Estimates for ideal, clean interfaces

| crystal | functional | remark | ideal work of separation [J m⁻²] |
|---|---|---|---|
| hexagonal MoTe2(0001)/orthorhombic InS(010) interface | ML-estimated r2SCAN+rVV10 | - | 0.3 |
| Re(0001)/Ta-terminated tungsten carbide-type TaN(0001) | ML-estimated r2SCAN+rVV10 | this method has passed no lab check, and failed one on pairs that react | 6.2 |
| Ccce AuSn4(001) on P4/nmm Ta2Se(001) | ML-estimated r2SCAN+rVV10 | - | 0.5 |
| P63/mmc VP(10-10) on P63/mmc AuSn(10-11) | ML-estimated r2SCAN+rVV10 | - | 1.5 |